# Approximate values from a learned model for real and hypothetical materials (not calculations)

* amorphous (SnO2)0.919(In2O3)0.049(Al2O3)0.032: ML-r2SCAN+rVV10 (remark: a learned potential made the glass) formation energy per atom (E_form) -1.81 eV per atom
* interface of Al0.25Ga0.75As with AlAs (substrate: GaAs(110)): ML-HSE06 + spin-orbit coupling (remark: this method failed a lab check) valence-band offset (Al0.25Ga0.75As minus AlAs) 0.44 eV
* Al2LiO6Ta (R3, no. 146): ML-r2SCAN+rVV10 estimated band gap 4.73 eV
* amorphous S52Te48: ML-r2SCAN with HSE06's shift (remark: a learned potential made the glass; this method failed a lab check) estimated Tauc gap 0.74 eV